# Estimates from a network trained on simulations

crystal	symmetry	case	method	remark	result
Au₄TiY	Amm2, orthorhombic	-	ML-r²SCAN	-	plasma frequency 3.1 eV
HgAlCa₂O₆	P2₁/c, monoclinic	-	ML-r2SCAN+U	-	bulk modulus B0 136 GPa
RuNiMgSi	F4̄3m, cubic	-	ML-r²SCAN	-	plasma frequency 4.6 eV
GeMn₂O₆	Cc, monoclinic	neutral oxygen vacancy defect, O-rich	ML-r²SCAN	-	E_f 2.5 eV
Sn-terminated orthorhombic perovskite-structured CaSnO₃(010) covered by Zr(0001)	-	-	ML-r2SCAN+rVV10	this method failed a lab check	interfacial work of separation 4.6 J m-2
La₆Pd₅Ta	Cmmm, orthorhombic	-	ML-r²SCAN	-	estimated band gap 0.0 eV
RuAl(110) on PtCoO2(01−12) (delafossite structure)	-	-	ML-r2SCAN+rVV10	this method failed a lab check	interfacial work of separation 2.9 J m-2
Sc3AlO6	Cmc21	B on O's site	an ML model of the study of a defect (r2SCAN, against HSE06's band edges)	further charges may be stable	ΔHf of the defect at EF = E_VBM + Eg/2 in its most favorable growth limit 3.0 eV
Nb5Al4	P63/mcm	-	ML-r²SCAN	without LO-TO splitting	highest Γ-point phonon frequency 419 1/cm
PbAg₂MnK₂F₈	I4/mmm, tetragonal	-	ML-r2SCAN+rVV10	-	effective mass (holes) 3.0 m_e
amorphous Sn86Si11Zn3 oxide	-	-	ML-r²SCAN	a learned potential made the glass	dielectric constant κ (static) 14
Ag(111)/1L h-BN contact	-	-	ML-r2SCAN+rVV10 with HSE06 band edges	this method failed a lab check	n-type Schottky barrier height 2.7 eV
Sn₃CuLi₂O₈	R3̄m, rhombohedral	neutral oxygen vacancy defect, O-rich	ML-r2SCAN+U	-	E_f 3.7 eV
amorphous SiO₂-doped GeO₂ (11 mol% SiO₂)	-	-	ML-r2SCAN+rVV10	a learned potential made the glass	mass density 3.4 g/cm3
a-TiO₂-Ga₂O₃ (molar ratio 72.6:27.4)	-	-	an ML model of a learned potential	-	mass density 4.4 g/cm3
amorphous Si52Zn30Y18 oxynitride with 30% N	-	-	ML-r2SCAN with HSE06's shift	a learned potential made the glass; this method failed a lab check	estimated Tauc gap 4.3 eV